Estimated by a model fitted to DFT

surrogate r2SCAN+rVV10 predicts that Pbam Ca2SnO4(010) on P63/mmc LiNbO2(0001) has a work of separation of 1.6 J/m². surrogate r2SCAN+rVV10 gives orthorhombic dimolybdenum carbide (010) on a t-HfO2(100) substrate (remark: this method failed a lab check: work of separation) a work of separation of 2.27 J/m². surrogate r2SCAN+rVV10 gives copper(111) deposited on yttrium orthovanadate (110) (remark: this method failed a lab check: a work of adhesion's change between two substrates) a work of separation of 0.71 J/m². surrogate r2SCAN+rVV10 gives hexagonal niobium diselenide (0001) on a cubic cadmium fluoride (111) substrate (remark: this method failed a lab check: work of separation) a work of separation of 0.28 J/m². surrogate r2SCAN+rVV10 gives L12 trinickel silicide (110) on a hexagonal SrPd5(11-21) substrate a work of separation of 3.37 J/m². surrogate r2SCAN+rVV10 gives R-3m YOF(0001) on P42/mnm CoF2(100) a work of separation of 0.65 J/m². surrogate r2SCAN+rVV10 predicts that cubic hafnium dodecaboride (111) on a hexagonal beryllium oxide (10-10) substrate (remark: this method failed a lab check: work of separation) has a work of separation of 1.94 J/m². surrogate r2SCAN+rVV10 predicts that I4/mcm Mo5Si3(100) on R-3m PtCoO2(0001) has a work of separation of 6.16 J/m². surrogate r2SCAN+rVV10 predicts that tetragonal indium bismuthide (001) on a B2 PrHg(100) substrate has a work of separation of 1.73 J/m². surrogate r2SCAN+rVV10 predicts that tetragonal tungsten disilicide (001) on a cubic HfRu(110) substrate has a work of separation of 4.43 J/m². surrogate r2SCAN+rVV10 predicts that tetragonal TaRu(111) on a L-Mg2NF(001) substrate (remark: this method failed a lab check: work of separation) has a work of separation of 2.59 J/m². surrogate r2SCAN+rVV10 gives Fm-3m Cu(100) on I-42m Cu2ZnGeS4(001) (remark: this method failed a lab check: work of separation) a work of separation of 1.25 J/m². surrogate r2SCAN+rVV10 predicts that I41md NbAs(101) on Fm-3m SrS(100) (remark: this method failed a lab check: work of separation) has a work of separation of 0.63 J/m². surrogate r2SCAN+rVV10 predicts that tungsten(110) deposited on C49-type titanium disilicide (001) (remark: this method has passed no lab check, and failed one on pairs that react) has a work of separation of 4.26 J/m². surrogate r2SCAN+rVV10 predicts that indium monoselenide (0001) [P6_3/mmc] on an orthorhombic strontium zinc oxide (001) substrate has a work of separation of 0.45 J/m². surrogate r2SCAN+rVV10 gives cubic scandium dodecaboride (110) on a cubic Laves phase LuIr2(110) substrate a work of separation of 5.21 J/m².